La2BaSi2 (P4/mbm) by ML-r²SCAN => second-order elastic constant C<sub>12</sub> 31 GPa
V<sub>8</sub>TiMg<sub>2</sub>O<sub>20</sub> (C2) by ML-r2SCAN+U => second-order elastic constant C<sub>12</sub> 67 GPa
PtMg<sub>5</sub> (P4/mmm) by ML-r²SCAN => second-order elastic constant C<sub>12</sub> 37 GPa
Al<sub>2</sub>GaTi<sub>5</sub> (I4/mmm) by ML-r²SCAN => second-order elastic constant C<sub>12</sub> 86 GPa
TiPtSe<sub>4</sub> (C2/m) by ML-r2SCAN+rVV10 => second-order elastic constant C<sub>12</sub> 18 GPa
Dy<sub>15</sub>Cd<sub>3</sub>GeW<sub>4</sub>C (P-6m2) by ML-r²SCAN => second-order elastic constant C<sub>12</sub> 50 GPa
MnZrTeO<sub>6</sub> (P4<sub>2</sub>nm) by ML-r2SCAN+U and HSE06 => second-order elastic constant C<sub>12</sub> 161 GPa
Ga<sub>3</sub>Al<sub>9</sub>Mn<sub>2</sub>Ti<sub>2</sub> (R3m) by ML-r²SCAN => second-order elastic constant C<sub>12</sub> 53 GPa
PtGa<sub>4</sub>Pd (I4/mcm) by ML-r²SCAN => second-order elastic constant C<sub>12</sub> 106 GPa
YTi(PO4)2 (C2) by ML-r2SCAN+U => second-order elastic constant C<sub>12</sub> 44 GPa
BiSn<sub>4</sub>In<sub>2</sub> (Cmmm) by ML-r²SCAN => second-order elastic constant C<sub>12</sub> 39 GPa
Al<sub>3</sub>AgCu<sub>4</sub>La<sub>2</sub> (Pmn2<sub>1</sub>) by ML-r²SCAN => second-order elastic constant C<sub>12</sub> 56 GPa